According to ML-HSE06, Ra2ScSi2O7Br [P4bm] has an estimated band gap of 5.90 eV.

At the ML-HSE06 level, orthorhombic Br5 Fr1 Rb4 [Immm] shows an estimated band gap of 5.30 eV.

At the ML-HSE06 level, triclinic Co1 F6 Ni1 Zn1 [P1̄] shows an estimated band gap of 4.82 eV.

According to ML-DD-r²SCANH with spin-orbit coupling, orthorhombic Ca1 S2 Se2 Y2 [Pnma] has an estimated band gap of 2.66 eV.